All values below are estimates from a machine-learned model of what the named method would give, not calculations or measurements. Some random noise has been added.

The short answer is that the ML-predicted r2SCAN meta-GGA bulk-to-interface segregation energy for antimony on a host lattice site at the plane of contact between NbC (rock salt) and Si(001) (remark: an idealized interface) is about -0.8 eV.
This section concerns interstitial sodium at the junction of Nb and Ge(111) (remark: an idealized interface), whose dopant segregation energy in ML-predicted r2SCAN meta-GGA is -0.9 eV.
Estimated solute segregation energy (energy with the dopant at its preferred interface site less that with it in the semiconductor) for the Cr_i defect located at the SiGe(001)/Sc5Si3 boundary (remark: an idealized interface) (ML-predicted r2SCAN meta-GGA): -1.6 eV.
Entry for a single sodium interstitial at the junction of VSi2 and Ge(110) (remark: an idealized interface): ML-predicted r2SCAN meta-GGA dopant segregation energy (best interface site relative to the semiconductor interior, negative if the interface is preferred) = -2.1 eV.
ML-predicted r2SCAN meta-GGA puts the interfacial dopant segregation energy for a substitutional nitrogen atom at the junction of Ti and Ge(001) (remark: an idealized interface) at -4.30 eV.
